Every entry in this file is a machine-learned estimate of what the listed functional would return, not a calculated or measured result. Some random noise has been added.

System: the Mg/Si(111) interface with a single hydrogen interstitial (remark: an idealized interface); functional: ML-r²SCAN; segregation energy (best interface site versus semiconductor bulk, negative values favour pile-up): -1.09 eV.
ML-r2SCAN+rVV10 | the Sn(100)/tungsten carbide-type TaN(10-10) interface with 13.2 chlorine atoms per square nanometre (remark: this method has passed no lab check, and failed one on pairs that react) | relaxed work of separation (impurity left on the energetically preferred surface) | 1.1 J m⁻²
Density functional theory with ML-r2SCAN+rVV10 puts the relaxed separation work for the interface between Ga(010) and ThO2(110) containing 5.4e14 atoms/cm² of manganese (remark: this method failed a lab check: a work of adhesion's change between two substrates) at 1.0 J m⁻².
Going by ML-r²SCAN, the interface segregation energy for an extra zinc atom between lattice sites at the Si(100) face beneath a layer of a-ScTaO4 (remark: an idealized interface; a learned potential made the glass) should be -1.1 eV.
Using ML-r²SCAN, we find that the interfacial dopant segregation energy for oxygen at an interstitial site placed at the C49-TiSi2-on-SiGe(100) interface (remark: an idealized interface) is -1.2 eV.
Checked the ML-r²SCAN segregation energy (minimum dopant energy over interface sites minus its energy within the semiconductor) for substitutional tellurium at the interface of a-Al0.8Y0.2O1.5 on Ge(100) (remark: an idealized interface; a learned potential made the glass) and got -1.3 eV.
Property: binding energy (positive if they attract) (between neutral defects); system: F on Ge's site next to interstitial vanadium in diamond-cubic Ge (Fd-3m); ML-HSE value: 2.5 eV.
For reference, the ML-HSE binding energy E$_b$ (neutral pair from neutral constituents, isolated defects minus complex) for a nearest-neighbor Ru$_\text{i}$–Ge$_\text{Si}$ pair in diamond cubic silicon is about 0.0 eV.
For Cr(110)/Ta2O5(111) with hydrogen at an areal density of 13.0 nm^-2 between film and substrate (remark: not checked against measurements), the interfacial work of separation (both surfaces relaxed, impurity retained by the one that binds it more strongly) at the ML-r²SCAN level of theory is 0.5 J m⁻².
For Bi on F's site next to interstitial S in CaF2 (Fm-3m), the binding energy (neutral defects, isolated defects minus complex) expected from ML-HSE is 5.00 eV.
The ML-HSE Eb (> 0 is attractive) for neutral defects for the Br–Ru complex (Br_{Ge}–Ruᵢ) in zinc-blende SiGe (ordered alloy structure) is 2.20 eV.
